Task: estimate the ML-r²SCAN result for orthorhombic BaNd2O4 in P2_12_12 (at 300 K).
Answer: isotopically pure κph 2.6 W/(m K)

Task: estimate the ML-r²SCAN result for cubic ordered Hf0.5Ti0.5Ni2 in F-43m.
Answer: predicted bandgap energy 0.0 eV

Q: What does ML-r²SCAN give for the (Na_W + W_Na) defect complex in triclinic sodium ditungstate in P-1 (charge: 0)?
A: The energy required to interchange two atoms on nearby lattice sites is 3.8 eV.

Task: estimate the ML-r2SCAN+U result for trigonal BaCoF9FeLi in P-31m.
Answer: effective mass of holes 23 mₑ

Q: What does ML-r2SCAN+rVV10 give for orthorhombic HfLa2O7Th in Cmcm?
A: The average electron effective mass is 1.1 mₑ.

Task: estimate the ML-HSE result for monoclinic As3Ca2Na2O12 in P2_1/c.
Answer: predicted bandgap energy 3.3 eV

Q: What does ML-HSE06 with spin–orbit coupling give for AlAs/GaAs0.4375P0.5625 on GaSb(110) (remark: this method failed a lab check)?
A: The ΔEc (second layer relative to the first layer) is -0.6 eV.

Q: What does ML-r²SCAN give for NiCuNbP amorphous alloy (atomic ratio Ni:Cu:Nb:P = 54:29:6:11) (remark: a learned potential made the glass)?
A: The energy of formation from the elements is -0.1 eV/atom.

Q: What does ML-r2SCAN+rVV10 give for a-Si–Ca–O (24.8 at.% Si, 12.8 at.% Ca and 62.4 at.% O) (remark: a learned potential made the glass)?
A: The Young's modulus is 68 GPa.

Task: estimate the ML-r²SCAN result for Sc6AuGa3 in P21/m.
Answer: predicted bandgap energy 0.0 eV

Q: What does ML-r²SCAN give for Ti2VAu in Cmcm?
A: The modulus of rigidity is 56 GPa.

Q: What does ML-r2SCAN+U give for orthorhombic CoO8SnTa2 in Immm?
A: The ΔHf is -2.6 eV/atom.

Task: estimate the ML-r2SCAN+rVV10 result for ML MoSe2 supported on Pd (100).
Answer: unrelaxed work of separation W_sep 1.5 J/m2

Q: What does ML-r2SCAN+rVV10 with HSE06 band edges give for P21/c GeS2(001) on R-3m NiCl2(0001)?
A: The ΔEv (film relative to the substrate) is 0.9 eV.

Q: What does ML-BEEF-vdW, on RPBE's structures give for a (001)-oriented surface of orthorhombic Cu4In3Sn in Pmm2?
A: The E_ads(S) from BEEF-vdW is -0.7 eV.

Task: estimate the ML-r²SCAN result for a (111)-oriented surface of orthorhombic B8FeHf in Pmn2_1.
Answer: surface energy σ 2.0 J/m2

Task: estimate the ML-r²SCAN result for a (120)-oriented surface of tetragonal AlRu4 in I4/m.
Answer: electron work function 4.6 eV

Task: estimate the ML-r2SCAN+rVV10 result for cubic Au3P6Sn5 in I-43m.
Answer: modulus of rigidity 32 GPa

Q: What does ML-r2SCAN with hybrid band edges give for the Ge2Sc2O7/4H-SiC interface (remark: a learned potential made the glass; this method failed a lab check)?
A: The ΔEc (insulator relative to the semiconductor) is 0.5 eV.

Task: estimate the ML-r²SCAN result for amorphous SiO2/HfO2 with an oxide layer of 75% Sn and 25% Bi (remark: a learned potential made the glass; this method failed a lab check; the HfO2 is largely crystalline).
Answer: threshold voltage shift -0.21 V

Task: estimate the ML model of a dielectric-dependent hybrid with spin–orbit coupling result for the KTaO3/Ca0.5Pb0.5Hf0.25Ge0.75O3 heterojunction on K0.5Na0.5TaO3(001) (remark: this method failed a lab check).
Answer: ΔEv (first layer relative to the second layer) -1.2 eV

Q: What does ML-r²SCAN give for the (110) surface of CaBaMn2 in P4/mmm?
A: The electron work function is 2.6 eV.

Task: estimate the ML-HSE result for Sr3WO6 in P31m.
Answer: predicted bandgap energy 4.6 eV

Task: estimate the ML-r2SCAN+rVV10 with HSE06 band edges result for the HfSiO4 (101)/Sn (100) interface.
Answer: Ec − EF at the interface 3.5 eV